Surrogate-model predictions

compound & functional & work per unit area to separate the interface into two free surfaces [J/m^2] \\
\hline
ZnGa$_{2}$O$_{4}$(110) [Fd$\bar{3}$m]/ScAlN$_{2}$(010) [Pmc2$_{1}$] [wurtzite (10-10)] stack & ML-predicted r2SCAN+rVV10 & 2.39 \\